Machine-learning estimates for real and hypothetical materials (not simulated directly)

Formula & Symmetry & System & Theory & Remark & Energy of defect formation with the Fermi level at the gap centre [eV] \\
\hline
HgZn2(AsO4)2 & P21/c & V on Zn's site, in the growth that favours it most & ML-r2SCAN with HSE06 band edges & further charges may be stable & 0.85 \\
orthorhombic BaCu$_6$Ge$_2$S$_8$ & No. 57 & Al substituting for Ge (AlGe), in the growth limit that most favours this defect & ML-r2SCAN with HSE06 band edges & further charges may be stable & -0.09 \\